Rough figures, taken from calculations and perturbed at random

approximate HSE06 run on monoclinic HfO2 (P21/c), substitutional In on the Hf sublattice paired with a Mg_Hf substitution (remark: the host may rearrange around In_Hf–Mg_Hf(0)) finished: 0/-1 thermodynamic level (from VBM) = 0.66 eV